## osmium in molybdenum at 550 K
ML-DFT-r2SCAN results
free energy of segregation to grain boundaries: -0.91 eV

## iridium in platinum at 650 K
ML-DFT-r2SCAN results
free energy of segregation to grain boundaries: 0.05 eV

## thallium in copper at 400 K
ML-DFT-r2SCAN results
free energy of segregation to grain boundaries: -0.77 eV

## fluorine in iridium at 650 K
ML-DFT-r2SCAN results
free energy of segregation to grain boundaries: -1.52 eV

## Sc in Cu at 550 K
ML-DFT-r2SCAN results
free energy of segregation to grain boundaries: -0.83 eV

## sulfur in nickel at 850 K
ML-DFT-r2SCAN results
free energy of segregation to grain boundaries: -1.20 eV

## Ga in Ti at 850 K
ML-DFT-r2SCAN results
free energy of segregation to grain boundaries: -0.26 eV

## ruthenium in gold at 400 K
ML-DFT-r2SCAN results
free energy of segregation to grain boundaries: -0.10 eV

## carbon in rhodium at 600 K
ML-DFT-r2SCAN results
free energy of segregation to grain boundaries: -0.75 eV

## chromium in cobalt at 400 K
ML-DFT-r2SCAN results
free energy of segregation to grain boundaries: -0.22 eV

## boron in gold at 600 K
ML-DFT-r2SCAN results
free energy of segregation to grain boundaries: -0.24 eV

## carbon in aluminum at 900 K
ML-DFT-r2SCAN results
free energy of segregation to grain boundaries: -0.45 eV